# Surrogate-model predictions for known or invented materials

ML-r2SCAN+rVV10 run on TiAl(101) on Li3PO4(010) (lithiophosphate structure) (remark: this method failed a lab check) finished: interface separation energy = 0.66 J/m2